Within ML-r2SCAN+rVV10, IrCoBa2Si2 (P-4m2) is found to have a shear modulus of 21 GPa.
Within ML-r2SCAN+rVV10, NiAsS2N11 (I-4m2) is found to have a shear modulus of 9 GPa.
SrTiP2O8 (C2/m) was studied in ML-r2SCAN+rVV10, where its shear modulus equals 52 GPa.
Gd3N2Pd (P-3m1) was studied in ML-DFT (r2SCAN), where its shear modulus equals 59 GPa.
Within ML-r2SCAN+rVV10, In2Ca3S6 (R-3m) is found to have a shear modulus of 19 GPa.
V2Mn (P-4m2) was studied in ML-DFT (r2SCAN), where its shear modulus equals 80 GPa.
Cu6PtZn12 (R-3) was studied in ML-DFT (r2SCAN), where its shear modulus equals 45 GPa.
Within ML-DFT (r2SCAN), Al2Ga4CuGe4Pt (C2/m) is found to have a shear modulus of 35 GPa.
Ga4PtMg (Cmcm) was studied in ML-r2SCAN+rVV10, where its shear modulus equals 32 GPa.
Within ML-DFT (r2SCAN), SnAl2Mn (P4/nmm) is found to have a shear modulus of 32 GPa.
Within ML-DFT (r2SCAN), Mo6YLiSe8 (P1) is found to have a shear modulus of 35 GPa.
In2Ni9Ho (P4/mbm) was studied in ML-DFT (r2SCAN), where its shear modulus equals 69 GPa.
Zn6Ga5Al (C2/m) was studied in ML-DFT (r2SCAN), where its shear modulus equals 21 GPa.
Co2Ce3Ba3C8 (C2/m) was studied in ML-DFT (r2SCAN), where its shear modulus equals 28 GPa.
Within ML-DFT (r2SCAN), OsNi3Si4 (P21/m) is found to have a shear modulus of 98 GPa.
Within ML-r2SCAN+rVV10, Cu7CoCr2Ge6Te15 (Pm) is found to have a shear modulus of 26 GPa.
MgCd2S3 (Imm2) was studied in ML-DFT (r2SCAN), where its shear modulus equals 19 GPa.
LiMgPtAl (F-43m) was studied in ML-DFT (r2SCAN), where its shear modulus equals 55 GPa.
Within ML-DFT (r2SCAN), Ti2TaC2Bi (P63/mmc) is found to have a shear modulus of 79 GPa.
Ag3Mn4KF24 (P-1) was studied in ML-DFT (r2SCAN), where its shear modulus equals 14 GPa.
Within ML-DFT (r2SCAN), NiHo4B14 (P4/mnc) is found to have a shear modulus of 162 GPa.
Within ML-DFT (r2SCAN), Ti2Sc15Se13 (P3m1) is found to have a shear modulus of 51 GPa.
Within ML-DFT (r2SCAN), W3Pb12Cs3S22 (P21/c) is found to have a shear modulus of 11 GPa.
Within ML-DFT (r2SCAN), Fe5Ga3VSi (Cccm) is found to have a shear modulus of 77 GPa.